Estimates, from a fitted model

-- ML-estimated highest optical phonon frequency of FeO4Y is 680 cm-1

-- ML-estimated energy of formation of IrO2Sn is -1.0 eV per atom

-- ML-estimated lattice constant a of Cs6HgS4 (P63mc) is 6.41 Å

-- ML-estimated band gap of KSiAsS5 is 1.80 eV

-- ML-estimated θ_D of ZrSb0.8As0.6Se0.5 is 309 kelvin

-- ML-estimated elastic constant C11 of ScSi3Bi2ClO10 is 116 GPa

-- ML-estimated band gap of Al11Ba4FO20 (Cmc21, No. 36) is 6.37 eV